# Machine-learning estimates for real and hypothetical materials (not simulated directly)

When C2/m In2Ge2O7(110) on P63/mmc Ti3Al(10-10) is calculated with ML-r2SCAN+rVV10 (remark: this method failed a lab check), the work of separation is 3.91 J/m².
We ran ML-r2SCAN+rVV10 on Pnma Sb2Se3(100) on Fm-3m Co2MnSi(110) (remark: this method failed a lab check) and found that its work of separation is 1.66 J/m².
We ran ML-r2SCAN+rVV10 on I4/mmm In(001) on Pnma SrRuO3(010) (remark: this method failed a lab check) and found that its work of separation is 1.94 J/m².
We ran ML-r2SCAN+rVV10 on the fcc Ag(100)/tetragonal CuGaS₂(110) interface (remark: this method failed a lab check) and found that its work of separation is 1.01 J/m².
We ran ML-r2SCAN+rVV10 on the trigonal Pr₂O₂S(0001)/PuBr3-type DyCl₃(001) interface, lattice match 2 (remark: this method failed a lab check) and found that its work of separation is 0.33 J/m².
We ran ML-r2SCAN+rVV10 on the tetragonal ZnGa₂Se₄(100)/hexagonal K₃As(0001) interface (remark: this method failed a lab check) and found that its work of separation is 0.64 J/m².
We ran ML-r2SCAN+rVV10 on Pmn21 Ag3PS4(010) on Imma BaAg2(011) (remark: this method failed a lab check) and found that its work of separation is 1.23 J/m².
We ran ML-r2SCAN+rVV10 on F-43m BeSe(111)A on Fm-3m Mg2Si(110) (remark: this method failed a lab check) and found that its work of separation is 0.88 J/m².